Neither calculated nor measured, every value below is a machine-learned model's estimate of what the named method would find. Some random noise has been added.

Going by ML-r2SCAN, the relaxed film-substrate work of separation for Sb(0001) bonded to ζ-Fe2N-type W2C(111) with 7.5 atoms of C per square nanometre in between (remark: not checked against measurements) should be 0.4 J/m².
ML-r2SCAN+rVV10 work of separation for the interface between Pt(001) and KCl(110) (rock salt structure) containing 2.9e14 atoms/cm² of P (remark: this method failed a lab check: a work of adhesion's change between two substrates): about 0.50 J/m2.
For CuAu(101) in contact with 4H-type SiC(11-20) across an interface containing 6.5e14 C atoms per square centimetre (remark: this method failed its lab check), ML-r2SCAN+rVV10 gives the work of separation as 2.05 J/m².
For the Ni(001)/tetragonal zirconia-type ZrO2(101) boundary decorated with an amount of O equivalent to 1/2 ML (remark: not checked against measurements), the ML-r2SCAN relaxed adhesion energy (work per area to split the interface, minimized over which surface keeps the impurity) is 0.81 J/m2.
At the ML-r2SCAN level, the relaxed separation work (lower of the values for leaving the impurity on the film or on the substrate) for the Pt(111)/CaF2(111) (fluorite structure) boundary decorated with an amount of O equivalent to 0.85 ML (remark: not checked against measurements) is 0.0 J/m².
For the Mo(110)/polar orthorhombic hafnia-type HfO2(100) boundary decorated with 9.9e14 atoms/cm² of Mn (remark: this method failed a lab check: a work of adhesion's change between two substrates), we find the ML-r2SCAN+rVV10 relaxed work of separation (cost per unit area of detaching the film, with the impurity on the more favourable face) to be 2.36 J/m2.
Evaluating the separation energy per unit area (after relaxation, impurity kept on the side that minimizes the energy) for AlN(11-20) (wurtzite structure) coated with Li(110), with N at 1/4 monolayer coverage at the boundary (remark: this method failed its lab check) with ML-r2SCAN+rVV10 gives 2.2 J/m2.
Question: For W(110) bonded to LaPO4(010) (monazite structure) with O at an areal density of 11.6 nm^-2 in between (remark: this method failed a lab check: a work of adhesion's change between two substrates), what is the work of separation (relaxed separated slabs minus the joined interface, per unit area, with the impurity on its preferred side) in ML-r2SCAN+rVV10? Answer: about 0.9 J/m2.
